Estimates, from a fitted model

# ML-estimated bulk modulus [GPa]; ML-estimated heat conductivity [W/mK]
CsNb3: 51 17
Pt3InCr4TlO11: 186 4.5
Tl2SiAs2Se6: 22.3 0.46
BiTeBr0.6Cl0.4: 24.6 0.63
V4H4INO6: 72 3.4
SrH4SO6: 40.8 1.0
V3LuCaO10: 107 3.5
Si(Mo3S4)2 (space group R-3): 85 2.6
MnP6O17: 37.7 3.9
CeIn2: 60 6.7
KNiMo2O6·H2O: 43.1 2.6
Zr0.8Ta0.2C0.94: 237 31
InFe2B2 (space group Cmmm, orthorhombic): 147 13
YLi2O3: 96 5.3
Os2Cd2S7: 73 3.6
Ga5Cl6 (space group P3221, trigonal): 14.3 1.2
LuAl1.9Cd0.1Fe5: 127 10
V2Ti: 138 16
Ba1.96Ca0.04FeReO6 (space group Fm-3m, cubic): 154 2.4
CrP2Se4: 26.3 3.0
PtSe: 104 11
Pb0.8Sn0.2Te2: 34.0 0.56
HgBi3Se3ICl3: 27.3 0.41
BiLaO3: 74 1.4